Calculated results with some random noise added

compound; space group; case; theory; remark; result
diamond-cubic carbon; Fd-3m; H_i diffusion, q=-1; approximate r2SCAN; -; migration barrier for 3D diffusion 2.31 eV
aluminum nitride; -; vacant Al site adjacent to Ca at the Al position; approximate HSE06; "Ca_Al–v_Al(+2) can rearrange into a lower defect; the host may rearrange around Ca_Al–v_Al(+2); Ca_Al–v_Al(+1) can rearrange into a lower defect; the host may rearrange around Ca_Al–v_Al(+1); Ca_Al–v_Al can rearrange into a lower defect"; double donor level (2+/+) below Ec 4.58 eV
zinc-blende ZnS; F-43m; Ta_i diffusion, q=+2, unpaired electrons: 3; approximate r2SCAN; "If the spin changes on the way, to 1 unpaired electrons, the barrier in r2SCAN could be as low as 1.21 eV; If the spin changes on the way, to 1 unpaired electrons, the barrier in HSE06 could be as low as 1.48 eV"; migration barrier for 3D diffusion 1.64 eV
ordered Hf0.5Zr0.5O2; Pc; Sr at the Hf position adjacent to La at the Hf position, alloy with ordered site occupancy; approximate HSE06; the host may rearrange around La_Hf–Sr_Hf(+1); donor level (+/0) above Ev 0.23 eV
4H-silicon carbide; P6_3mc; Co_i diffusion, q=0, unpaired electrons: 1; approximate r2SCAN; -; E_mig within the (0 0 1) plane 2.06 eV
zinc-blende CdTe; F-43m; F on Te's site next to a vacancy of Cd; approximate HSE06; -; complex binding energy (isolated defects minus complex) for F_Te⁺ + Va_Cd²⁻ → (F_Te-Va_Cd)⁻ 0.87 eV
gallium nitride; -; Mn at the Ga position adjacent to C at the N position; approximate HSE06; -; complex binding energy (isolated defects minus complex) for C_N⁻ + Mn_Ga⁻ → (C_N-Mn_Ga)²⁻ -0.36 eV
beta-silicon nitride; -; Mg at the Si position adjacent to Mg at the Si position; approximate HSE06; -; complex binding energy (isolated defects minus complex) for Fermi energy at mid-gap -2.11 eV
diamond cubic Si; Fd-3m; Se on Si's site; approximate HSE06; -; donor level (+/0) above Ev 0.73 eV
Al2O3; R-3c; Cu migration by the interstitial mechanism, corundum, charge +1; approximate r2SCAN; -; E_mig within the (0 0 1) plane 1.97 eV
indium phosphide; -; Se at the P position adjacent to Cd at the In position; approximate HSE06; -; complex binding energy (isolated defects minus complex) for neutral pair from neutral constituents 2.11 eV
zirconium silicate; I4_1/amd; Y at the Zr position adjacent to Al at the Si position; approximate HSE06; the host may rearrange around Al_Si–Y_Zr(+1); donor level (+/0) above Ev 0.59 eV
monoclinic hafnium oxide; P2_1/c; Ti at the Hf position adjacent to F at the O position; approximate HSE06; -; donor level (+/0) above Ev 3.29 eV
zinc-blende Si0.5Ge0.5; -; H interstitial adjacent to a H interstitial, alloy with ordered site occupancy; approximate HSE06; -; complex binding energy (isolated defects minus complex) for Fermi energy at the conduction band edge 0.88 eV
GaAs; F-43m; La migration by the interstitial mechanism, zinc-blende, charge +3; approximate r2SCAN; -; migration barrier for 3D diffusion 1.22 eV
m-zirconia; -; H interstitial adjacent to Cl at the O position; approximate HSE06; -; transition level (4+/2+) above Ev 0.38 eV